At the ML-r2SCAN meta-GGA level, amorphous Y-Al-Si-Ti-O (cation ratio Y:Al:Si:Ti = 61:23:13:3) (remark: a learned potential made the glass) shows a formation energy of -3.47 eV/atom.
According to ML-r2SCAN meta-GGA, Zr3Nb on amorphous SiO2 (remark: a learned potential made the glass; this method failed a lab check) has an effective work function of 3.68 eV.
At the ML-HSE06 + SOC level, the interface of Al0.75Ga0.25As0.9375Sb0.0625 with In0.875Ga0.125As0.625P0.375, coherently strained to (110)-oriented AlSb (remark: this method failed a lab check) shows a hole barrier from the first layer into the second of 0.04 eV.
At the ML-r2SCAN+rVV10 level, amorphous La-B-Ca-O (cation ratio La:B:Ca = 53:27:20) (remark: a learned potential made the glass) shows a Young's modulus of 73 GPa.
At the ML-r2SCAN meta-GGA level, Ti4GeAsN2 in P-6m2 shows a predicted band gap of 0.00 eV.
At the ML-r2SCAN meta-GGA level, amorphous iron-titanium-tellurium (38 at.% Fe, 23 at.% Ti and 39 at.% Te) (remark: a learned potential made the glass; the modulus is about 15% above a fully relaxed glass's) shows a Young's modulus of 49.2 GPa.
According to ML-r2SCAN meta-GGA, the (11-2) surface of Co2FeSbO6 in P-1 has a surface energy of 0.99 J/m2.
At the ML-r2SCAN meta-GGA level, a neutral Mn vacancy in ZrMnAu2 in F-43m (Mn-rich) shows a formation energy of 0.69 eV.